Neither calculated nor measured, every value below is a machine-learned model's estimate of what the named method would find. Some random noise has been added.

The entry for the Ti interstitial at the buried interface of ZrNi<sub>2</sub>Ga-covered Ge(110) (remark: an idealized interface) records the ML-estimated DFT (r2SCAN) dopant segregation energy (positive if the dopant prefers the semiconductor interior to every interface site) as about -3.15 eV.
For Pt on Si's site next to Sr on Si's site in diamond cubic Si (Fd-3m), ML-estimated hybrid DFT (HSE06) gives the binding energy (positive if they attract) (between neutral defects) as 1.28 eV.
For the E_bind (positive means attraction) for neutral defects for the arsenic–ruthenium complex (As_Si–Ru_i) in zinc-blende Si0.5Ge0.5 (long-range-ordered alloy), the ML-estimated hybrid DFT (HSE06) value is 0.50 eV.
For a system consisting of interstitial Cu at the Si(111) face beneath a layer of NbCr<sub>2</sub> (relaxed from COD 1524739) (remark: an idealized interface), the ML-estimated DFT (r2SCAN) minimum segregation energy (interface minus semiconductor interior, at the most favourable site) is -1.98 eV.
Our ML-estimated hybrid DFT (HSE06) estimate of the E<sub>bind</sub> (> 0 is attractive) for neutral defects for the (C<sub>In</sub>–P<sub>O</sub>) defect complex in bixbyite In<sub>2</sub>O<sub>3</sub> is 2.64 eV.
Modelling a Ru_Ge-Ru_Si pair in zinc-blende SiGe (ordered alloy phase) with ML-estimated hybrid DFT (HSE06), one finds that the complex binding energy (energy cost of separating the pair) for neutral defects is about 0.6 eV.
Entry for the Au(111)/Ga<sub>2</sub>O<sub>3</sub>(11-20) (corundum type) stack with 3.9e14 atoms/cm² of Ti between the layers (remark: this method failed a lab check: a work of adhesion's change between two substrates): ML-estimated r²SCAN+rVV10 relaxed work of separation (cost per unit area of detaching the film, with the impurity on the more favourable face) = 1.5 J m-2.
ML-estimated hybrid DFT (HSE06) | a vacancy with one Be and three Te on neighbouring lattice sites in diamond-cubic Ge (remark: all defects neutral) | total cluster binding energy | 7.5 eV
Note on a film of Sb(0001) on Sr-terminated cubic perovskite-type SrMoO<sub>3</sub>(001) with S impurities at 3.2e14 cm⁻² at the interface (remark: not checked against measurements): work of separation with ML-estimated DFT (r2SCAN) is 0.5 J m-2.
The table lists the ML-estimated hybrid DFT (HSE06) stepwise interstitial binding energy for Ge containing the Al_i defect attached to the dopant-decorated vacancy Se3V (remark: all defects neutral) as 2.80 eV.
